Machine-learning estimates, not calculations

Calculations on I4/m Nb5Te4(110) on Pnma BaCu2S2(001) with ML-r2SCAN+rVV10 (remark: this method failed a lab check: work of separation) yield a work per unit area to separate the interface into two free surfaces of 1 J/m2. Calculations on Y(0001) on Si-ended CoSi(111) with ML-r2SCAN+rVV10 (remark: this method has passed no lab check, and failed one on pairs that react) yield a reversible work per unit area to separate the interface into two free surfaces of 3.8 J/m2. With ML-r2SCAN+rVV10, we obtain for CoPt(101) grown on K2O(110) (remark: this method failed a lab check: work of separation) a work per unit area to separate the interface into two free surfaces of 0.9 J/m2. Calculations on VNi3(001) grown on SrRuO3(010) with ML-r2SCAN+rVV10 yield a work per unit area to separate the interface into two free surfaces of 4.8 J/m2.